At the ML-r²SCAN level, amorphous Sn44In37Si19 oxide (remark: a learned potential made the glass) shows a DC dielectric constant of 13.1.

At the ML-r2SCAN with HSE06 band edges level, a V_Bi center in BaCd(BiO3)F in No. 174 (in the growth that favours it most) (remark: further charges may be stable) shows a defect formation energy E^f for a mid-gap Fermi level of 3.10 eV.

At the ML-r²SCAN level, La2YTaO7 in Cmcm shows an estimated bandgap energy of 4.01 eV.

According to ML-r²SCAN, the PdBi2–6H-SiC(0001) interface has an interface energy of 1.42 J/m².

At the ML-r²SCAN level, Nb8Al3InC6 in No. 2 shows a formation energy of -0.56 eV per atom.

At the ML-r²SCAN level, MgTi3Mn4Nb4 in P4/mmm shows a shear modulus of 47.2 GPa.

At the ML-r²SCAN level, ScPt on CdTe(001) shows an interface energy of 0.29 J/m².

At the ML-r2SCAN with HSE06 band edges level, the divanadium hydride–diamond(111) interface (remark: this method failed a lab check) shows a barrier height ΦBn of 4.10 eV.

According to ML-r2SCAN+rVV10 with HSE06 band edges, the interface between Pt3Sn(111) and scandium phosphate (100) has a barrier height ΦBn of 2.57 eV.

According to ML-r²SCAN, NiPd3 in Pmm2 has a Drude plasma energy ħΩ_p of 5.53 eV.

At the ML-r²SCAN level, Pt alloyed with Co (T = 600 K) shows a segregation free energy at grain boundaries (ΔF_seg) of 0.05 eV.

According to ML-r²SCAN, melt-quenched amorphous silicon lanthanum phosphorus oxide (Si0.73La0.23P0.04O1.905) (remark: a learned potential made the glass) has a DC dielectric constant of 7.6.